Estimates for ideal, clean interfaces

surrogate r²SCAN+rVV10 gives AlB2(10-12) (P6/mmm) on a Tb(0001) (P6_3/mmc) substrate a work of separation of 3.72 J/m².